Values estimated by a neural network (not first-principles results)

Within ML-HSE06, the Sb self-interstitial (Sb_i) in orthorhombic Sr3GaSb3 in Cmce, no. 64 (remark: further charges may be stable) is found to have a transition level above valence band (0/-1) of 0.5 eV. Within ML-r2SCAN+rVV10, an orthorhombic ZrSnSe3(101) slab in Pnma, no. 62 (from the bulk band edges) is found to have an ionization energy of 4.8 eV. Within ML-r2SCAN, monoclinic CeMg2ZrSc2N6 in C2/m, no. 12 is found to have a mean linear thermal expansion at 300 K of 10 ppm/K. Within ML-r2SCAN, orthorhombic LuBeCu2Ni3Pt in Cmmm, no. 65 is found to have a formation energy of -0.4 eV per atom. Bi on Ti's site in Mn2TiO6 in C2/c was studied in an ML model of the study of a defect (r2SCAN, against HSE06's band edges, with one trapped carrier's self-interaction removed) (remark: further charges may be stable), where its defect's formation energy in mid-gap, under the growth that favours it equals 2.1 eV. Within ML-r2SCAN, a Lu3Si5 contact on In2AsP(001) is found to have an interface energy of 0.1 J/m². Within ML-r2SCAN, a PdCoO2 contact on CdZnTe2(001) is found to have an interface energy of -1.4 J/m². Within ML-HSE06 with spin–orbit coupling, InAs0.9375Sb0.0625/Al0.9375Ga0.0625As0.3125Sb0.6875 on InP(001) (remark: this method failed a lab check) is found to have an electron barrier from the first layer into the second of 1.1 eV.